formula & symmetry & theory & Young's modulus [GPa] \\
\hline
ReRhNi12Zn2 & P4/mmm & ML-r²SCAN & 258 \\